# Surrogate-model predictions for possibly hypothetical materials (not calculations)

We ran ML-DFT-r2SCAN on CrGaMg9N3 in Pc and found that its electron-phonon resistivity at 300 K is 31.7 micro-ohm cm.
When AsSc3Te2 in Immm is calculated with ML-DFT-r2SCAN, the electron-phonon resistivity at 300 K is 37.5 micro-ohm cm.
When Al5Fe2 in C2/m is calculated with ML-DFT-r2SCAN, the electron-phonon resistivity at 300 K is 67 micro-ohm cm.
We ran ML-DFT-PBEsol on Mg2CoGa3 in P63/mmc and found that its electron-phonon resistivity at 300 K is 26.2 micro-ohm cm.
We ran ML-PBEsol + spin-orbit coupling on Cu2In6Mg12Rh in P4/mmm and found that its electron-phonon resistivity at 300 K is 13.1 micro-ohm cm.
We ran ML-DFT-r2SCAN on Cu6Y in Cmcm and found that its electron-phonon resistivity at 300 K is 13.2 micro-ohm cm.
We ran ML-DFT-r2SCAN on Fe2LaSi2 in I4/mmm and found that its electron-phonon resistivity at 300 K is 29.7 micro-ohm cm.
When Y3Ru2Zn in P4/mmm is calculated with ML-DFT-PBEsol, the electron-phonon resistivity at 300 K is 14.7 micro-ohm cm.